Estimated by a model fitted to DFT

ML-estimated r²SCAN+rVV10 run on anti-Ruddlesden-Popper Ca4P2O(110)/ilmenite-type CaSnO3(01-12) junction finished: work per unit area to separate the interface into two free surfaces = 1.12 J/m2